Compound & Space group & Functional & Remark & Result \\
\hline
amorphous Ge73Fe27 oxynitride with 11% N & - & ML-r2SCAN with HSE06's shift & a learned potential made the glass; this method failed a lab check & predicted band gap energy by the Tauc method 3.93 eV \\
Ba$_{3}$HgTe$_{4}$ & #215 & ML-hybrid DFT (HSE06) & - & optical dielectric constant 5.84 \\